orthorhombic YScO3 (space group Pnma), hafnium-on-yttrium substitution
functional: ML-r2SCAN with HSE06 band edges
remark: further charges may be stable
(0/-1) acceptor level above the valence band: 5.52 eV

rhombohedral LiScIn4S8 (space group R3m), iridium-on-indium substitution
functional: ML-hybrid DFT (HSE06)
remark: further charges may be stable
(+1/0) donor level above the valence band: 0.77 eV

monolayer ZrSe2 on Cd(0001)
functional: ML-r2SCAN+rVV10
unrelaxed separation energy per unit area: 0.58 J/m^2

W, dilute Si dopant
functional: ML-DFT (r2SCAN)
enthalpy of solution from the pure element: 0.53 eV

film of Cu(111) on LiGaO2(100) (β-NaFeO2 structure)
functional: ML-r2SCAN+rVV10 with HSE06 band edges
n-type SBH: 1.95 eV

orthorhombic GaAl4Sb5 (space group Imm2), tin-on-antimony substitution
functional: ML-hybrid DFT (HSE06)
remark: further charges may be stable
(0/-1) acceptor level above the valence band: 0.13 eV

orthorhombic NiCa3O4 (space group Fmmm)
functional: ML-r2SCAN+U
E_form: -2.71 eV per atom

TiZnRu2SeO9 (space group P212121), (101) surface
functional: ML-r2SCAN+rVV10
γ_surf: 1.10 J/m^2